A fitted model's guesses for possibly hypothetical materials (not first-principles results):

With ML-r2SCAN, we obtain for SnBaMgO4 [P4322, #95] a shear modulus μ of 61 GPa.
Calculations on MnPbTeO6 [P312, #149] with ML-r2SCAN+U yield a shear modulus μ of 52 GPa.
Calculations on Sc8Zr3N7 [P-3m1, #164] with ML-r2SCAN yield a shear modulus μ of 83 GPa.
With ML-r2SCAN, we obtain for NaAgS [P63/mmc] a shear modulus μ of 18.6 GPa.
With ML-r2SCAN, we obtain for Zn5Pt2Sr5 [C2/m, #12] a shear modulus μ of 15.6 GPa.
Calculations on Mg11Ni9Al2O24H2 [C2/m, #12] with ML-r2SCAN+U yield a shear modulus μ of 113 GPa.
With ML-r2SCAN, we obtain for MnMoV6 [P4/mmm, #123] a shear modulus μ of 41.2 GPa.
Calculations on KCs2BP2 [C2/m, #12] with ML-r2SCAN yield a shear modulus μ of 6.2 GPa.